Properties predicted by machine learning (not simulated directly):

We ran ML-r2SCAN+rVV10 on Ge2O3Cl2 [#5] and found that its B0 is 16.3 GPa.

When K2ScVP2S10 [#2] is calculated with ML-r2SCAN and HSE06, the optical dielectric constant is 4.62.

When β-Al0.25In0.5Ga1.25O3/β-Al1.25Ga0.75O3, strained to β-In0.5Ga1.5O3 (010) is calculated with an ML model of a dielectric-dependent hybrid+SOC (remark: this method failed a lab check), the band offset CBM(second layer) − CBM(first layer) is 1.29 eV.

We ran ML-HSE06 on Sr3Th3AsPb3Cl21 [#42] and found that its optical dielectric constant is 3.58.

We ran ML-r2SCAN+rVV10 on BaAcCuTe3 [#62] and found that its valence-band hole effective mass is 0.85 m₀.

When NbGe3 [#221] is calculated with ML-r²SCAN, the estimated Eg is 0.00 eV.

We ran ML-r2SCAN+rVV10 on bilayer Nb2SiTe4 (remark: this method failed a lab check) and found that its interfacial work of separation is 0.327 J/m².

When Fd-3m TiW(111) [bcc (111)] on Pm-3m SrTiO3(100) is calculated with ML-r2SCAN+rVV10 with HSE06 band edges (remark: this method failed a lab check), the Schottky barrier height for electrons is 0.25 eV.

When the (0 1 0) surface of LaAgAl2Si [#44] is calculated with an ML model of the study of adsorption in HSE06 (starting from r2SCAN's structures), the chlorine adsorption energy calculated with the HSE06 hybrid functional is -1.97 eV.

When SnHf on a-SiO2 is calculated with ML-r²SCAN (remark: a learned potential made the glass), the work of separation W_sep without relaxation is 0.38 J/m².

When the (101) surface of Cs2VW2SbO12 [C2/m] is calculated with ML-r²SCAN, the surface formation energy is 0.65 J/m².

When Li2Mn2O7 [#15] is calculated with ML-HSE06, the estimated Eg is 1.72 eV.